Machine-learning estimates, not calculations

| crystal | functional | ideal work of separation (W_sep) [J m-2] |
|---|---|---|
| F-43m CdS(100) on Fm-3m Li2S(110) | surrogate r²SCAN+rVV10 | 0.59 |
| I4/mmm Ba3In2O6(001) on R-3m SrNiF6(11-20) | surrogate r²SCAN+rVV10 | 0.95 |